Within ML-r2SCAN meta-GGA, the erbium antimonide–silicon(001) interface, with interfacial Pd is found to have an interface energy of 0.71 J/m².